# Approximate values from a learned model for possibly hypothetical materials (not simulated directly)

According to ML-HSE06, Np<sub>2</sub>Ra<sub>2</sub>O<sub>7</sub> (#63) has an estimated band gap of 2.75 eV.

According to ML-HSE06, CdMg3Se4 (R3m) has an estimated band gap of 2.71 eV.

According to ML-HSE06, Mn<sub>3</sub>VP<sub>4</sub> (#6) has an estimated band gap of 0.00 eV.

According to ML-HSE06, Ti<sub>2</sub>ZrS<sub>6</sub> (#162) has an estimated band gap of 0.96 eV.

According to ML-HSEsol, Zr<sub>2</sub>Cu<sub>3</sub>NaO<sub>6</sub> (#6) has an estimated band gap of 3.36 eV.

According to ML-HSE06, Mg2CoMoO6 (R3) has an estimated band gap of 2.76 eV.

At the ML-HSE06 level, VTiAsCl<sub>2</sub>O<sub>6</sub> (#44) shows an estimated band gap of 2.96 eV.

At the ML-evGW0 level, Sr3Sc2UAs4P2 (P-3m1) shows an estimated band gap of 0.92 eV.

According to ML-HSE06, CuPSe<sub>2</sub> (#15) has an estimated band gap of 1.44 eV.

At the ML-HSE06 level, K4LiClO6 (C2/m) shows an estimated band gap of 3.69 eV.

At the ML-PBE0 level, Pu<sub>15</sub>ThO<sub>32</sub> (#1) shows an estimated band gap of 3.21 eV.

At the ML-GW (G0W0@HSE06) level, ordered Zn<sub>0.5</sub>Hg<sub>0.5</sub>Te (#160) shows an estimated band gap of 0.93 eV.

At the ML-HSE06 level, CaLa(O2)2F (Pnma) shows an estimated band gap of 5.12 eV.

At the ML-DD-r2SCANH with spin-orbit coupling level, ordered Cs<sub>2</sub>Ga<sub>0.5</sub>In<sub>0.5</sub>Bi<sub>2</sub> (#11) shows an estimated band gap of 1.24 eV.

According to ML-HSE06, In<sub>2</sub>SrAs<sub>2</sub> (#70) has an estimated band gap of 0.55 eV.

At the ML-HSE06 level, SiCdF<sub>5</sub> (#15) shows an estimated band gap of 4.60 eV.

According to ML-HSE06 with spin-orbit coupling, LuSbO<sub>2</sub> (#166) has an estimated band gap of 0.00 eV.

At the ML-HSE06 level, CuMg(PO4)F (P-1) shows an estimated band gap of 4.26 eV.

At the ML-HSE06 level, Na3CrV2Se6 (C2/m) shows an estimated band gap of 0.90 eV.

At the ML-HSE06 level, BeCu<sub>2</sub>GeTe<sub>2</sub>Se<sub>2</sub> (#5) shows an estimated band gap of 0.80 eV.

According to ML-HSE06, TiPt<sub>3</sub>Ba<sub>4</sub>O<sub>12</sub> (#148) has an estimated band gap of 3.51 eV.

At the ML-HSE06 level, Na4BeF6 (P-1) shows an estimated band gap of 8.80 eV.

According to ML-HSE06, InRh<sub>4</sub>CuS<sub>8</sub> (#216) has an estimated band gap of 1.52 eV.

At the ML-HSE06 level, RaPbO<sub>4</sub> (#129) shows an estimated band gap of 1.92 eV.